potassium lutetium diphosphate (KLuP₂O₇) [I4/mmm, no. 139]
functional: ML-DFT-r2SCAN
effective mass of holes: 3.6 m_e

CaH₂As₂O₇ [P4mm, no. 99]
functional: ML-DFT-r2SCAN
effective mass of holes: 8.0 m_e

RbNa₃Ga₄Te₆ [C2/m, no. 12]
functional: ML-r²SCAN+rVV10
effective mass of holes: 0.60 m_e

MoOBr₄ [I4, no. 79]
functional: ML-r²SCAN+rVV10
effective mass of holes: 2.16 m_e

Cu₂SnSeS₂ [Cmc2₁, no. 36]
functional: ML-HSE06 + SOC
effective mass of holes: 0.85 m_e

Cd4Zn4SeS7 [P1]
functional: ML-r²SCAN+rVV10
effective mass of holes: 0.94 m_e

Sr2Cu2ThSe5 [C2/m]
functional: ML-r²SCAN+rVV10
effective mass of holes: 1.02 m_e

MgGaAgS₄ [Pa-3, no. 205]
functional: ML-DFT-r2SCAN
effective mass of holes: 1.41 m_e

Tl₂CdGeTe₃S [Pnnm, no. 58]
functional: ML-r²SCAN+rVV10
effective mass of holes: 0.50 m_e

PbZn8Sn3O16 [P2]
functional: ML-DFT-r2SCAN
effective mass of holes: 3.3 m_e

LaCrGeO₆ [P-31c, no. 163]
functional: ML-r²SCAN+U
effective mass of holes: 3.6 m_e

Cu₂ZnSiSeS₃ [Cm, no. 8]
functional: ML-DFT-r2SCAN
effective mass of holes: 0.92 m_e

La₂CuPtO₆ [R-3, no. 148]
functional: ML-DFT-r2SCAN
effective mass of holes: 1.69 m_e

Ba₂PdSe [P31m, no. 157]
functional: ML-DFT-r2SCAN
effective mass of holes: 1.36 m_e

chalcopyrite lithium gallium selenide
functional: ML-HSE06 with spin-orbit coupling where it matters, averaged at 300 K
HSE06 mean hole effective mass mh*: 0.69 m_e

MnInVF₆ [P312, no. 149]
functional: ML-r²SCAN+U
effective mass of holes: 9.8 m_e